Machine-learning estimates, not calculations

| formula | case | theory | migration barrier [eV] |
|---|---|---|---|
| zinc-blende CdTe | Sᵢ migration, -2 charge state | estimated r²SCAN | 1.06 |